Task: estimate the ML-r2SCAN+rVV10 result for Bi₂Sb₂TeSe₅ (P2₁/m).
Answer: estimated band gap 0.69 eV

Task: estimate the ML-DFT-r2SCAN result for BaGaSbO5 (C2/c).
Answer: estimated band gap 2.82 eV

Q: What does ML-r2SCAN+rVV10 give for CoMo₃P₄ (Pmn2₁)?
A: The estimated band gap is 0.00 eV.

Q: What does ML-r2SCANh give for Gd2SbAsO7 (P-3m1)?
A: The estimated band gap is 3.25 eV.

Q: What does ML-r2SCAN+U+rVV10 give for selenium tetrachloride (SeCl₄) (P-1)?
A: The estimated band gap is 2.84 eV.

Task: estimate the ML-r2SCAN+rVV10 result for KAs (R3m).
Answer: estimated band gap 0.82 eV

Task: estimate the ML-r2SCAN+rVV10 result for NbTeF₂ (P2/m).
Answer: estimated band gap 0.00 eV

Task: estimate the ML-r2SCAN+U+rVV10 result for Na6ZnBr8 (R-3m).
Answer: estimated band gap 4.03 eV

Task: estimate the ML-DFT-r2SCAN result for Zn₄PdLa₂Ge₃ (P-4m2).
Answer: estimated band gap 0.00 eV

Task: estimate the ML-DFT-r2SCAN result for Al₁₅Ru₁₆B (Fm-3m).
Answer: estimated band gap 0.00 eV

Task: estimate the ML-DFT-r2SCAN result for Li2GeO3 (Cmcm).
Answer: estimated band gap 4.19 eV

Task: estimate the ML-DFT-r2SCAN result for Pt₂Pd₁₅Al₈Mn₁₀ (Amm2).
Answer: estimated band gap 0.00 eV

Task: estimate the ML-r2SCAN+U result for CuCa₂TeO₆ (P2₁/c).
Answer: estimated band gap 1.96 eV

Q: What does ML-r2SCAN+rVV10 give for YSm₂KTe₅ (Cmc2₁) (remark: 4f levels left out)?
A: The estimated band gap is 0.88 eV.

Q: What does ML-DFT-r2SCAN give for Ru₂Ir₁₈Cu₃Cr₄ (Cm)?
A: The estimated band gap is 0.00 eV.

Task: estimate the ML-DFT-r2SCAN result for Sr₆SeSO₄ (P-1).
Answer: estimated band gap 3.06 eV

Q: What does ML-DFT-r2SCAN give for CsCu5AuGa2 (P3m1)?
A: The estimated band gap is 0.00 eV.

Task: estimate the ML-r2SCAN+rVV10 result for MoGe₂O₇ (P6₃/mmc).
Answer: estimated band gap 1.97 eV

Q: What does ML-r2SCAN+rVV10 give for C₇H₅VO₅Ba (P-1)?
A: The estimated band gap is 2.58 eV.

Q: What does ML-r2SCAN+rVV10 give for Bi₄GaSr₂ (I4/mmm)?
A: The estimated band gap is 0.00 eV.

Q: What does ML-DFT-r2SCAN give for Cu₈ZnTi₅ (P-6m2)?
A: The estimated band gap is 0.00 eV.

Task: estimate the ML-DFT-r2SCAN result for KSbTeSe (Pbcm).
Answer: estimated band gap 1.16 eV

Task: estimate the ML-r2SCAN+rVV10 result for EuFrPS₄ (Amm2).
Answer: estimated band gap 0.40 eV

Q: What does ML-r2SCAN+U+rVV10 give for Zn₃MgLi₂₀At₃₂ (Pmm2)?
A: The estimated band gap is 1.01 eV.

Task: estimate the ML-r2SCAN+rVV10 result for Ir₅W₄Mg (P4/mmm).
Answer: estimated band gap 0.00 eV

Task: estimate the ML-DFT-r2SCAN result for Ga₂Ni₃Zr (P-6m2).
Answer: estimated band gap 0.00 eV

Task: estimate the ML-DFT-r2SCAN result for Cu₇AgF₁₂ (Im-3).
Answer: estimated band gap 0.00 eV

Task: estimate the ML-r2SCAN+U result for CrCoSr₂O₆ (C2/c).
Answer: estimated band gap 0.20 eV

Q: What does ML-DFT-r2SCAN give for NbPdO₄ (Pc)?
A: The estimated band gap is 0.26 eV.

Task: estimate the ML-DFT-r2SCAN result for TbAu2Ga (P63/mmc) (remark: 4f levels left out).
Answer: estimated band gap 0.00 eV

Q: What does ML-r2SCAN+rVV10 give for 2H-TaNaS₂?
A: The estimated band gap is 0.85 eV.

Task: estimate the ML-r2SCAN+U result for NbVO₅ (Pnma).
Answer: estimated band gap 2.38 eV